Estimates from a network trained on simulations for known or invented materials:

When V4NbSc2Ca4 (P1) is calculated with ML-r2SCAN, the single-crystal elastic constant C13 is 25 GPa.
We ran ML-r2SCAN on Ti2Zr2SN4O (P1) and found that its single-crystal elastic constant C13 is 107 GPa.